Estimates for ideal, clean interfaces

crystal & functional & remark & work of separation [J/m²] \\
\hline
R-3 CaSnO3(01-12) on F-43m GaP(110) & surrogate r²SCAN+rVV10 & - & 1.23 \\
CaF$_{2}$ (110) covered by YGe (111) & surrogate r²SCAN+rVV10 & this method failed a lab check: work of separation & 0.83 \\
Cu$_{2}$ZnSnS$_{4}$ (100) covered by IrGe (001) & surrogate r²SCAN+rVV10 & this method failed a lab check: work of separation & 1.5 \\
P-6m2 TaN(11-20) on Pnma Cr3C(010) & surrogate r²SCAN+rVV10 & - & 4.63 \\